Machine-learning estimates for materials that may not exist (not first-principles results)

ML-r2SCAN gives Pd2Cu10AlRh3Sb2 [I4/mmm] a formation energy from the elements of -0.2 eV/atom.